# Neural-network predictions for real and hypothetical materials

the interface between Pt<sub>3</sub>Sn(111) and zircon-type ZrSiO<sub>4</sub>(100) was studied in ML-r²SCAN+rVV10 with HSE06 band edges, where its electron barrier equals 2.51 eV. the interface between Au(001) and Sn-terminated orthorhombic perovskite-type CaSnO<sub>3</sub>(010) was studied in ML-r²SCAN+rVV10 with HSE06 band edges, where its electron barrier equals 1.85 eV.